Machine-learning estimates, not calculations

{"compound": "α-quartz SiO2", "space_group": "P3221", "system": "Br on O's site next to a vacancy of Si", "method": "estimated HSE06", "remark": "shallow levels aren't counted", "energy of the -2/-3 transition above the valence band top [eV]": 6.1}
{"compound": "monoclinic HfO2", "system": "nearest-neighbor pair of a Ni_i interstitial and Ca substituting for Hf", "method": "ML-HSE06", "remark": "shallow levels aren't counted", "thermodynamic charge transition level (+2/+1) from the valence band [eV]": 0.26}